Estimates, from a fitted model

For each compound: ML-estimated heat conductivity [W/(m K)]; ML-estimated formation enthalpy [eV/atom]; ML-estimated bulk modulus [GPa]
AlSe | 14, -0.98, 30
Pb0.6Zn0.4O1.968 | 4.7, -1.04, 140
Sn3MnTi2 | 3.1, -0.36, 90
Al0.8Ge0.2 | 62, -0.04, 78
GaMoHSO7 | 2.2, -1.68, 32
Ba0.6Ce0.001F2.4 (#225) | 1.3, -2.50, 37
CdSiSb2 | 4.7, -0.03, 56
TiCo2P12 | 9, -0.44, 140
NaCd3.2Zn0.8As3 | 1.2, -0.28, 45
Lu3ErCa4O10 | 1.7, -3.61, 120
SnISbS4 | 0.78, -0.35, 19
DyNaTe2 | 1.7, -1.49, 31
S3Sn4Te | 0.75, -0.44, 36
BaAsSe3 | 0.69, -1.08, 26
Cu0.68Ag0.3InTe1.84Se0.16 | 1.3, -0.33, 41
Sb2SF14 | 0.8, -2.16, 12
GaHoS3 | 1.7, -1.64, 62
CrRbO2 | 3.7, -2.09, 130
CuCr0.98Sn1.02S4 | 1.3, -0.65, 78
CrCdO2 | 6.2, -1.73, 130
dysprosium sesquiselenide | 1.5, -2.10, 71
ZrAg2Se3 | 0.42, -0.80, 48
Sr2Ca2As2O | 1.5, -1.88, 57
ErTbP2O8 | 5.6, -3.38, 140
Zn0.62Hg0.38Se | 1.1, -0.59, 59
TlPS2 | 1.1, -0.33, 18
La3ErCa4O10 | 1.4, -3.56, 110
SrY2F8 | 2.7, -4.41, 90
Al2S7Ti2 (#227) | 1.1, -1.37, 70
Be2Gd6Si3S17 | 1.4, -1.72, 68
ScNb3SbPt | 13, -0.61, 160
TaI0.4Br3.6 | 0.77, -0.99, 16